Estimates, from a fitted model

Columns: ML-estimated band-gap energy [eV]; ML-estimated mean atomic volume [Å^3]; ML-estimated enthalpy of formation [eV/atom]; ML-estimated highest phonon frequency [cm-1]
Al0.9Cd0.1Sb0.8Te0.2: 1.61, 29.2, -0.30, 352
Cu3Sb0.44Sn0.56S4: 0.93, 19.46, -0.36, 363
BAs0.98Sb0.02: 1.76, 13.81, -0.16, 722
AlS: 2.64, 20.9, -1.22, 478
EuMn1.4Zn0.6P2: 0.78, 20.0, -0.93, 316
Gd2HfS5: 1.54, 20.3, -2.13, 374
Zn0.76Ga0.1Sb0.24S0.9: 2.04, 22.0, -0.76, 364
Al2 Bi1 Ga1 Se6: 1.79, 25.9, -0.78, 405
GdTlSe2: 1.61, 29.0, -1.51, 165
TaH6C2SeCl5: 2.49, 17.06, -0.68, 2947
Rb0.2K0.8AuO2: 1.90, 18.21, -0.91, 633
Rb1.56Ni0.48Ti7.52O16: 2.62, 12.36, -3.13, 915
Co0.25I2Mg0.75O6: 3.31, 14.39, -0.91, 850
Co0.87Ni0.13Sb3: 0.21, 22.9, -0.15, 269
I6 Mn1 Sr2: 4.08, 39.8, -1.58, 160
Rb1.4Cs0.6Ni3S4: 1.23, 23.3, -0.84, 417
tetragonal Cu0.4425Ag0.1475Ga0.575Ge0.42S2 (space group I-42d): 2.47, 20.3, -0.63, 409
Al2 Hg1 P2 S12 Tl6: 2.33, 25.7, -0.60, 650
AgGaBr4: 3.90, 31.4, -0.90, 273
Cr0.02Bi1.98Se3: 0.34, 28.3, -0.29, 178
Ca4SbAsO0.96S0.04: 1.54, 24.3, -1.82, 380
As1 Cs1 Se6: 1.74, 30.8, -0.38, 303
Hg2BAgSe4: 0.94, 23.5, -0.19, 607
As1 Er2 K1 S7: 2.44, 23.7, -1.33, 436
In8I2O11: 2.65, 15.83, -1.73, 656
Al2S0.03Se2.97: 3.13, 24.7, -1.18, 434
Ni0.85Co0.15O: 3.70, 9.27, -1.28, 514
Ba1 Na1 S4 Sb1: 2.61, 27.4, -1.17, 396
Cs1.25K0.75Sn2IBr5: 1.95, 38.5, -1.27, 153
LaCr0.3Mg0.7O3: 2.37, 12.03, -3.25, 733
NiO0.96Se0.04: 3.52, 9.29, -1.23, 457
CsLu0.2Sc0.8CdTe3: 1.54, 35.5, -1.15, 222